Neural-network predictions (not calculations).

| Crystal | Space group | Method | Result |
|---|---|---|---|
| BaAsF7 | P-1 | ML-r²SCAN and r²SCAN+rVV10 | highest polar longitudinal frequency 759 cm-1 |
| BiLaS3 | Pnma | ML-HSE | predicted least direct gap 2.1 eV |
| Mn2DyO5 | Pbam | ML-r²SCAN+U shifted to the HSE06 gap | birefringence at 589 nm 0.19 |
| Au7Co7Mn2Hf4 | P4/m | ML-r²SCAN | interband ε2 (0.75 eV) 35 |
| YHf2Fe9Si2Ir4 | R3m | ML-r²SCAN | resistivity times mean free path 26 ×10⁻¹⁶ Ω m² |
| InCdCu2Se4 | P222_1 | ML-HSE | density 5.6 g/cm³ |
| Co6CrTa | Fm-3m | ML-r²SCAN | bulk over shear modulus 1.9 |
| CuSc2O4 | C2/c | ML-r²SCAN+rVV10 shifted to the HSE06 gap | birefringence at 589 nm 0.19 |
| Cd2GeTe4 | I-42m | ML-r²SCAN+rVV10 | gap slope with pressure -81 meV/GPa |
| Nd6N3O4Br | Amm2 | ML-r²SCAN shifted to the HSE06 gap | birefringence at long wavelengths 0.08 |
| AuRhLa2Ba6 | Imma | ML-r²SCAN | permittivity at 633 nm (ε2) 12 |
| PrZn2Ga2 | I4/mmm | ML-r²SCAN | resistivity times mean free path 16 ×10⁻¹⁶ Ω m² |